According to ML-r2SCAN+U shifted to the HSE06 gap, NiTiF₆ (C2) has a refractive index at 589 nm of 1.65.
According to ML-r2SCAN shifted to the HSE06 gap, Ac₂PdInO₆ (P2₁/c) has a refractive index at 589 nm of 2.68.
At the ML-r2SCAN+rVV10 shifted to the HSE06 gap level, Tl₂TcAt₄F₂ (C2/m) shows a refractive index at 589 nm of 3.21.
At the ML-r2SCAN shifted to the HSE06 gap level, RbAgF₂ (R3̄m) shows a refractive index at 589 nm of 1.56.
At the ML-r2SCAN+U shifted to the HSE06 gap level, SrCoO₂Br (Cmcm) shows a refractive index at 589 nm of 1.94.
At the ML-r2SCAN+U shifted to the HSE06 gap level, SbVCl₅ (Pm) shows a refractive index at 589 nm of 2.06.
At the ML-r2SCAN+rVV10 shifted to the HSE06 gap level, Cs5S3 (I4/m) shows a refractive index at 589 nm of 2.01.
According to ML-r2SCAN+rVV10 shifted to the HSE06 gap, TcNF4 (I4) has a refractive index at 589 nm of 1.99.
At the ML-r2SCAN+rVV10 shifted to the HSE06 gap level, SrAl₂Br₈ (P2/c) shows a refractive index at 589 nm of 1.79.
At the ML-r2SCAN shifted to the HSE06 gap level, Ag₂CdNp₃O₁₂ (C2/c) shows a refractive index at 589 nm of 2.50.
At the ML-r2SCAN+rVV10 shifted to the HSE06 gap level, La₂H₆AuISe (P2₁/c) shows a refractive index at 589 nm of 2.66.
According to ML-r2SCAN shifted to the HSE06 gap, BaGe(AlO₃)₂ (R3̄) has a refractive index at 589 nm of 1.72.
According to ML-r2SCAN shifted to the HSE06 gap, KCaIrH₆ (F4̄3m) has a refractive index at 589 nm of 1.94.
According to ML-r2SCAN+rVV10 shifted to the HSE06 gap, C12H8Br2As2O2Ru (Pc) has a refractive index at 589 nm of 2.02.
According to ML-r2SCAN+rVV10 shifted to the HSE06 gap, Tl₃BTe₄ (C2) has a refractive index at 589 nm of 4.39.
According to ML-r2SCAN shifted to the HSE06 gap, Rb₃NaPu₄P₈O₂₄ (C2/c) has a refractive index at 589 nm of 1.69.